Estimates, from a fitted model

For each compound: ML-estimated band gap [eV]; ML-estimated Young's modulus [GPa]; ML-estimated ΔH_f [eV/atom]; ML-estimated thermal conductivity κ [W/(m K)]
HfS1.69Te0.31: 1.11 60 -1.65 3.6
CoI3: 1.85 21.3 -0.26 1.1
Cu2Zn0.49Ba0.51SnS4 [I-4, no. 82]: 1.57 70 -0.75 1.3
Mn0.1Zn0.9Se: 2.76 68 -0.85 4.6
KYGe0.9Si0.1S4: 3.22 38.6 -1.48 1.4
Ca2.97Sr0.03SnO: 0.74 106 -1.78 1.6
ordered TlSbTe0.5S1.5: 1.05 28.6 -0.31 0.59
MgSiAs1.88P0.12: 1.87 77 -0.40 8
Be6Lu2W3S18: 2.04 60 -1.05 2.0
CsK2As: 0.90 18.2 -0.48 0.63
Sm0.92Tm0.08MnO3: 1.25 174 -3.01 2.5
Dy2HgS4 [Fd-3m, no. 227]: 1.86 63 -1.73 1.7
CsTa3(TeO6)2: 3.88 113 -2.38 1.7
K2MgS2: 3.93 32.7 -1.54 2.0
NaMgP3O9: 7.98 99 -2.63 2.4
K2C(SeO3)2: 4.81 34.4 -1.45 1.3
Bi8I2O11: 2.56 57 -1.20 1.1
Li0.7Rb0.3NbO3: 3.57 140 -2.76 2.3
Cu0.97Mn0.03O: 1.43 93 -0.82 5.6
Sr4CdTe4S [Imm2, no. 44]: 2.40 52 -1.68 0.9
In0.14Ga0.86P: 2.24 125 -0.49 20
NaMg4P3: 1.98 72 -0.78 4.3
Ca2ScAsO6: 4.03 230 -3.02 4.3
Na2Zn3Sn2S8: 2.76 38.4 -0.89 1.6